Surrogate-model predictions:

Calculations on amorphous Ga4Ge7Te63S26 with an ML model of a learned potential yield a density of 4.9 g/cm³.

Calculations on amorphous Si0.83Y0.17O1.059N0.57 with an ML model of a learned potential yield a density of 3.1 g/cm³.